Estimated by a model fitted to DFT

| crystal | space group | system | functional | remark | result |
|---|---|---|---|---|---|
| low quartz (SiO$_2$) | - | complex formed by Mg at the Si position and Sb at the Si position | surrogate hybrid DFT (HSE06) | - | E$_{bind}$ ((Mg$_{\mathrm{Si}}$-Sb$_{\mathrm{Si}}$)$^{0}$ formed from Mg$_{\mathrm{Si}}^{-1}$ + Sb$_{\mathrm{Si}}^{+1}$, positive = bound) 1.6 eV |
| beta-Ga2O3 | C2/m | Li on Ga's site next to interstitial K | ML-hybrid DFT (HSE06) | shallow levels aren't counted | trap level E$_t$ − E$_v$ (+1/+2) 0.61 eV |
| bixbyite In$_2$O$_3$ | Ia-3 | complex formed by Ge at the In position and S at the O position | ML-predicted hybrid DFT (HSE06) | - | E$_{bind}$ (neutral pair from neutral constituents, positive = bound) 0.36 eV |
| monoclinic ZrO$_2$ | P2$_1$/c | complex formed by Cl at the O position and In at the Zr position | surrogate hybrid DFT (HSE06) | shallow levels aren't counted | trap level E$_t$ − E$_v$ (0/+2) 0.75 eV |